In place of calculations or measurements, all entries below give a machine-learned model's estimate of what the named method would yield. Some random noise has been added.

Checked the ML-estimated HSE06 pair binding strength (energy by which the neutral pair lies below its separate neutral constituents) for the 1NN complex of substitutional P on the Si site with an interstitial Ni atom in silicon and got 0.5 eV.
The binding energy (separated minus paired, all defects neutral) for the nearest-neighbour pair of a substitutional Fe atom and a single Ni interstitial in silicon, according to ML-estimated HSE06, is 1.88 eV.
The ML-estimated HSE06 number for the binding energy (neutral pair relative to its separate neutral parts, positive if bound) of an extra Nb atom between lattice sites and substitutional Bi on the Si site on neighbouring sites in SiGe is -0.3 eV.
If you need the capture energy (drop in energy on adding one neutral interstitial to the neutral cluster) for Si (Fd-3m) containing the Zr interstitial attached to a complex of one vacancy and three As on adjoining lattice sites, ML-estimated HSE06 gives about 2.4 eV.
In ML-estimated HSE06, the pair dissociation energy (energy needed to split the neutral pair into isolated neutral defects) associated with a complex of a single Fe atom replacing Ge and Pt substituting for Ge at nearest-neighbour separation in SiGe (F-43m) is 0.5 eV.
As for a pair of adjacent defects in Si comprising the Sb_Si substitutional defect and a single Sc interstitial, the defect binding energy (pair and separate parts all uncharged, positive means bound) with ML-estimated HSE06 comes out at about 0.4 eV.
Entry for In at a site normally held by Ge adjacent to the Sn_Ge substitutional defect in SiGe, ordered as zinc blende (the real alloy is random): ML-estimated HSE06 neutral-state binding energy = 0.3 eV.
When an extra Cl atom between lattice sites and one W atom in an interstitial position in adjacent positions in the germanium lattice is treated with ML-estimated HSE06, the binding energy (drop in energy from two distant neutral defects to one neutral pair) is 0.52 eV.
Going by ML-estimated HSE06, the pair binding strength (energy by which the neutral pair lies below its separate neutral constituents) for Sn on a host lattice site and substitutional Cr in adjacent positions in the Si (Fd-3m) lattice should be 0.3 eV.
